Machine-learning estimates for materials that may not exist.

Calculations on a (011̄2)-oriented surface of hafnium rhodium tin telluride (Hf₃RhSn₁₂Te₁₆) in R3m with ML-r²SCAN+rVV10 yield a surface formation energy of 0.42 J/m².
Calculations on intermetallic PdRu in P4/mmm with ML-r²SCAN (remark: without LO-TO splitting) yield an ω_max(Γ) of 213 1/cm.